These calculated values have been blurred a little, so none is exact

{"compound": "β-gallium oxide", "space_group": "C2/m", "system": "Cl–Be complex (Cl_{O}–Be_{Ga})", "method": "approximate HSE06", "binding energy (positive if they attract) (between neutral defects) [eV]": 4.41}
{"compound": "CaF2", "space_group": "Fm-3m", "system": "Sn migration by the vacancy mechanism, fluorite-type, on Ca's site, paired with a vacancy of Ca, charge 0", "method": "approximate r2SCAN", "migration barrier (in all three dimensions) [eV]": 1.73}